Rough figures, taken from calculations and perturbed at random

We ran approximate hybrid DFT (HSE06) on a nearest-neighbor Cᵢ–Bi_Si pair in Si (remark: at or just beyond a band edge in HSE06) and found that its transition level below conduction band (+2/+1) is 1.04 eV.

We ran approximate hybrid DFT (HSE06) on a nearest-neighbor Ga_Si–Ga_Si pair in zinc blende Si₀.₅Ge₀.₅ (space group F4̄3m, #216) (atomically ordered alloy) and found that its transition level above valence band (0/-1) is -0.41 eV.

We ran approximate hybrid DFT (HSE06) on Al on Hf's site next to La on Zr's site in HfZrO4 (space group Pc) (an ordered alloy) (remark: Al_Hf–La_Zr(0) can rearrange into a lower defect; the host may rearrange around Al_Hf–La_Zr(0); Al_Hf–La_Zr can rearrange into a lower defect) and found that its binding energy (positive if they attract) (between neutral defects) is 1.38 eV.

When a nearest-neighbor Na_Sn–Ga_Sn pair in romarchite (SnO) is calculated with approximate hybrid DFT (HSE06), the binding energy (positive if they attract) (Ga_Sn(-1) + Na_Sn(-1) → Ga_Sn–Na_Sn(-2)) is -0.17 eV.